Estimated by a model fitted to DFT

Compound, Symmetry, System, Method, Remark, Result
argutite (GeO2), -, substitutional N on the O site and the Te-on-O substitution on neighbouring sites, ML-HSE06, -, charge-neutral pair binding energy 0.4 eV
InGaZnO4, P2/m, "Ag_Ga-Sr_Zn pair, an ordered alloy", ML-estimated HSE06, shallow levels aren't counted, ε(0/-1) above the valence band maximum 1.02 eV
wurtzite ZnO, -, vacancy of Zn next to interstitial Li, surrogate HSE06, -, binding energy (positive if they attract) (v_Zn(0) + Li_i(+1) → v_Zn–Li_i(+1)) 1.16 eV
fluorite CaF2, -, "titanium replacing a calcium atom paired with an extra, interstitial oxygen atom", estimated HSE06, -, "energy lowering upon pairing, Ti_Ca(+2) + O_i(-1) → Ti_Ca–O_i(+1) 1.72 eV"
alpha-quartz SiO2, P3221, nearest-neighbour configuration of one F atom in an interstitial position and the O interstitial, ML-estimated HSE06, shallow levels aren't counted, ε(0/-1) referenced to the valence band edge 3.04 eV
m-HfO2, -, first-neighbour pair formed by one Ta atom in place of a host Hf atom and Re on the Hf sublattice, estimated HSE06, -, binding energy of the complex formed via Re_Hf(+2) + Ta_Hf(+1) → Re_Hf–Ta_Hf(+3) -0.35 eV
zinc-blende SiGe, -, "extra, interstitial H atom next to a Ni_i interstitial, an ordered alloy", surrogate HSE06, -, binding energy (positive if they attract) (H_i(-1) + Ni_i(0) → H_i–Ni_i(-1)) 0.46 eV
"zircon, ZrSiO4", -, calcium at a zirconium site paired with interstitial cobalt, ML-HSE06, -, binding energy for Ca_Zr(-2) + Co_i(-1) → Ca_Zr–Co_i(-3) -0.28 eV
wurtzite GaN, -, complex of a Sc atom occupying a Ga site and Ta on the Ga site, surrogate HSE06, -, neutral binding energy 0.28 eV
hexagonal La2O3, -, Se_O-V_O pair, surrogate HSE06, -, pair binding energy (Se_O(-1) + v_O(-2) → Se_O–v_O(-3)) 0.57 eV
anatase TiO2, -, single Cl interstitial and Ca at a site normally held by Ti on neighbouring sites, surrogate HSE06, -, binding energy (positive if they attract) (between neutral defects) 1.98 eV
LaAlO3, R-3c, "+3 state of W interstitial, rhombohedral", ML-r2SCAN, -, migration barrier 2.13 eV
cubic Y2O3, -, interstitial Na atom next to Al substituting for Y, ML-predicted HSE06, shallow levels aren't counted, transition level above valence band (+1/0) 5.04 eV
zinc-blende GaP, F-43m, Li_i defect paired with a single Na interstitial at nearest-neighbour distance, ML-HSE06, shallow levels aren't counted, +2/0 ionization level above the VBM 2.13 eV
4H-SiC, -, complex of a single Bi atom replacing C and B substituting for C at nearest-neighbour separation, ML-HSE06, shallow levels aren't counted, ε(+1/0) measured down from the conduction band edge 2.31 eV
silicon, -, N on Si's site next to interstitial Fe, ML-estimated HSE06, -, defect-pair binding energy for N_Si(0) + Fe_i(0) → N_Si–Fe_i(0) 1.31 eV
h-BN, P63/mmc, Sc on B's site next to a vacancy of N, ML-HSE06, -, binding energy of the neutral pair 3.5 eV
HfZrO4, Pc, "O vacancy adjacent to Ca substituting for Zr, an ordered alloy", estimated HSE06, -, association energy for Ca_Zr(-2) + v_O(-2) → Ca_Zr–v_O(-4) -0.33 eV
α-Al2O3, -, nearest-neighbour pair of the Ni interstitial and S at a site normally held by O, estimated HSE06, -, "energy lowering upon pairing, S_O(0) + Ni_i(-1) → S_O–Ni_i(-1) 0.62 eV"
2H-MoS2, P63/mmc, Na on Mo's site next to Nb on Mo's site, ML-predicted HSE06, shallow levels aren't counted, position of the -2/-3 level above the VBM 1.11 eV
periclase (MgO), -, Zr substituting for Mg with a single O interstitial as its nearest neighbour, ML-predicted HSE06, shallow levels aren't counted, transition level above valence band (-1/-2) 6.43 eV
ZB GaAs, -, Te occupying one As site with the Cu_i defect as its nearest neighbour, surrogate HSE06, -, fixed-charge binding energy (q = +2) -0.26 eV
bixbyite In2O3, -, 1NN complex of the Ca_In substitutional defect with Ga on the In sublattice, ML-estimated HSE06, shallow levels aren't counted, +1/0 thermodynamic level (from VBM) 0.42 eV
rutile SnO2, -, F substituting for O next to Mg on the Sn site, estimated HSE06, -, binding energy evaluated at mid-gap 1.47 eV
HfSiO4, I41/amd, "Ti migration by the interstitial mechanism, zircon-type, charge +3", ML-predicted r2SCAN, -, migration enthalpy 0.59 eV
monoclinic ZrO2, -, Nb on the Zr site next to substitutional Nb on the Zr sublattice, surrogate HSE06, -, "binding energy, neutral complex from neutral partners 0.12 eV"
Si2N2O, Cmc21, Be_Si-C_N pair, ML-HSE06, shallow levels aren't counted, -1/-2 ionization level above the VBM 2.81 eV
2H-WS2, P63/mmc, Si occupying one W site and an interstitial Cu atom side by side, surrogate HSE06, -, pair binding energy (Si_W(-2) + Cu_i(+1) → Si_W–Cu_i(-1)) 1.6 eV
germanium, -, complex of interstitial Cr and the Si-on-Ge substitution at nearest-neighbour separation, ML-HSE06, -, binding energy of the complex formed via Si_Ge(0) + Cr_i(0) → Si_Ge–Cr_i(0) 0.11 eV
2H-WSe2, -, calcium in place of one tungsten atom paired with calcium replacing a tungsten atom, ML-predicted HSE06, -, binding energy of the pair in charge state -3 0.43 eV
β-Si3N4, -, Sn_Si substitution paired with interstitial Na, ML-predicted HSE06, -, binding energy (positive if they attract) (Sn_Si(-2) + Na_i(-1) → Sn_Si–Na_i(-3)) 0.3 eV
zinc-blende InP, -, Li on the In sublattice in the first coordination shell of an interstitial C atom, estimated HSE06, shallow levels aren't counted, transition level below conduction band (+2/0) 1.15 eV